Learned estimates of DFT results for known or invented materials:

Te6MoW3Se2 (P2/c) by ML-r²SCAN and r²SCAN+rVV10 → ω$_{LO}$,max 289 cm^-1